formula  theory  remark  estimated Tauc gap [eV]
glassy (ZrO$_2$)$_{0.66}$(BaO)$_{0.34}$  ML-r2SCAN with HSE06's shift  a learned potential made the glass; this method failed a lab check  5.23
amorphous Ge25Ti41S21Se13  ML-r2SCAN with HSE06's shift  a learned potential made the glass; this method failed a lab check  2.18
glassy (Y$_2$O$_3$)$_{0.559}$(TiO$_2$)$_{0.305}$(Li$_2$O)$_{0.136}$  ML-r2SCAN with HSE06's shift  a learned potential made the glass; this method failed a lab check  4.64
glassy (SiO$_2$)$_{0.718}$(Nb$_2$O$_5$)$_{0.237}$(Na$_2$O)$_{0.045}$  ML-r2SCAN with HSE06's shift  a learned potential made the glass; this method failed a lab check  4.65